(0 1 0) CuPtAl surface (Cmcm, No. 63) | ML-r²SCAN+rVV10 | WF 4.86 eV
film of fcc Pt(111) on cubic YMg(110), coincidence cell 2 | ML-r²SCAN+rVV10 (remark: this method failed a lab check) | work of separation (WoS) 4.71 J/m2